README: all listed values are machine-learned estimates of what the stated method would give and should not be cited as calculations or measurements. Some random noise has been added.

Next is one Sc atom in an interstitial position in the first coordination shell of the Sr-on-Al substitution in wurtzite AlN, where ML-predicted HSE06 puts the complex binding energy (sum of the two neutral formation energies minus that of the neutral pair) at 5.4 eV.
Evaluating the defect-pair binding energy (all species neutral, positive for attraction) for a single B atom replacing Zr as a nearest neighbour of the As-on-Zr substitution in ZrO2 (P21/c) with ML-predicted HSE06 gives 3.61 eV.
According to ML-predicted HSE06, the neutral-state binding energy for the 1NN complex of Cr at an interstitial site with a single Zr atom replacing Ga in wurtzite GaN equals about 1.1 eV.
If ML-predicted HSE06 is used for C with substitutional B on the C site sitting right next to Co on the C sublattice, the resulting neutral-pair binding energy (positive when the pair is more stable than its separate neutral parts) is 2.1 eV.
